Approximate values: calculated results with some random noise added.

Approximate r2SCAN | migration of the hafnium interstitial in α-quartz SiO2 (charge state +4) (remark: r2SCAN's barrier changed by +0.37 eV from the smaller supercell to the larger, so it may not be converged in the cell's size) | migration energy barrier along the [0 0 1] direction | 1.28 eV
For the dopant energy on the Si lattice site in the third Si atomic layer from the interface, relative to the primary interface site for Bi in place of Si at the interface of GaP on Si(001) (1.69×10¹⁴ per cm²), the approximate r2SCAN value is about 0.0 eV.
Using approximate HSE06, we find that the pairing energy (energy released on pairing) for (In_Hf–Mg_Hf)³⁻ from In_Hf⁻ + Mg_Hf²⁻ for an indium dopant on a hafnium site paired with a magnesium dopant on a hafnium site (InHf–MgHf) in baddeleyite-type HfO2 is -0.42 eV.
Evaluating the barrier height Φ_Bp for Co2AlSi2(01-11) [P-3m1]/GeSb2Te4(0001) [R-3m] (remark: this method failed a lab check: a barrier's change between two metals on one substrate) with approximate r2SCAN+rVV10 with HSE06 band edges gives about 0.25 eV.
Evaluating the conduction-band edge of SnS above that of MoSe2 for monolayer SnS stacked on monolayer MoSe2 with approximate r2SCAN+rVV10 with HSE06 band edges gives 0.65 eV.
This section concerns the molybdenum–vacancy pair moving on the copper sublattice in Cu, whose formation energy of a vacancy in approximate r2SCAN is about 0.55 eV.
The entry for Sb migration by the interstitial mechanism in Ga2O3 (C2/m, β-phase, charge +5) (remark: r2SCAN's barrier changed by +0.42 eV from the smaller supercell to the larger, so it may not be converged in the cell's size; In r2SCAN a form with the displaced host atom further from the guest, or the host further rearranged, lies up to 0.7 eV below the lowest compact form; The r2SCAN search in 90 sites also met a path whose top is at only about 1.3 eV) records the approximate r2SCAN migration energy barrier along the [0 0 1] direction as 2.04 eV.
Within approximate r2SCAN, the free energy of solute segregation to grain boundaries for the Tl impurity in Ti at T = 600 K comes to -0.4 eV.
In this work, the (2+/0) thermodynamic transition level above the valence band edge for a carbon dopant on an oxygen site paired with an indium dopant on a hafnium site (CO–InHf) in monoclinic HfO2 (P2_1/c, #14) (remark: the host may rearrange around C_O–In_Hf(+2)) at the approximate r2SCAN level is 2.5 eV.
When F as an interstitial at the interface of Si0.5Ge0.5 on Si(001) (1.69×10¹⁴ per cm²) (remark: the alloy is an ordered stand-in) is treated with approximate r2SCAN, the partitioning energy (bulk Si0.5Ge0.5 minus bulk Si) is about -0.1 eV.
For the E_seg (relative to bulk In0.5Ga0.5As) of Cl as an interstitial at the interface of In0.5Ga0.5As on InP(001) (1.43×10¹⁴ per cm²) (remark: a nearly equal site gives another shift), approximate r2SCAN yields 0.18 eV.
Approximate HSE06 predicts the E_seg (relative to bulk Al0.25Ga0.75N) for Sc in place of Al or Ga at the interface of Al0.25Ga0.75N on GaN(0001) (2.85×10¹⁴ per cm²) to be about 0.1 eV.
The value we adopt for the approximate r2SCAN+rVV10 with HSE06 band edges conduction-band edge of CdBr2 above that of MoSi2N4 of CdBr2 on MoSi2N4 is about -0.1 eV.
We consider C migration by the vacancy mechanism in Al2O3 (C2/m, θ-phase, on O's site, paired with a vacancy of O, charge 0) (remark: r2SCAN's barrier changed by +0.39 eV from the smaller supercell to the larger, so it may not be converged in the cell's size), for which the approximate r2SCAN upper-bound migration energy E_m parallel to the (1 0 0) plane is 4.04 eV.
Question: For a tungsten dopant on a hafnium site paired with a vacancy on the oxygen sublattice (WHf–VO) in monoclinic HfO2, what is the pairing energy (energy released on pairing) for (W_Hf–V_O)⁺ from W_Hf⁰ + V_O⁺ in approximate HSE06? Answer: 0.9 eV.
In the approximate HSE06 description of the chlorine–vacancy pair moving on the oxygen sublattice in rutile GeO2 (charge state +1), the 3D migration energy barrier E_m is about 4.06 eV.
The approximate r2SCAN data give the (−/3−) thermodynamic transition level above the valence band edge for a germanium dopant on a lanthanum site paired with interstitial oxygen (Ge_La–O_i) in hexagonal La2O3 (P-3m1, #164) (remark: the host may rearrange around Ge_La–O_i(-3)) as about 3.1 eV.
